Rough figures, taken from calculations and perturbed at random

At the approximate HSE06 level, a single Ga atom replacing Cd immediately neighbouring the V_Te defect in zinc-blende CdTe shows a binding energy for E_F pinned at the conduction band's bottom of 0.57 eV.
At the approximate HSE06 level, C on P's site next to Si on In's site in zinc-blende InP in F-43m shows a reaction energy gain for C_P(-1) + Si_In(+1) → C_P–Si_In(0) of 0.55 eV.
According to approximate HSE06, F substituting for O and an extra O atom between lattice sites on neighbouring sites in hexagonal La2O3 (remark: F_O–O_i(-1) has rearranged away from the named sites) has a fixed-charge binding energy (q = -1) of 1.12 eV.
At the approximate HSE06 level, a single Te atom replacing As in the first coordination shell of Ga substituting for As in zinc-blende GaAs in F-43m shows a binding energy for E_F pinned at the conduction band's bottom of 0.59 eV.